Estimated by a model fitted to DFT

{"formula": "Fm-3m InTe(100) on Pm-3m LiTl(111)", "xc": "ML-predicted r²SCAN+rVV10", "work of separation (WoS) [J/m²]": 0.9}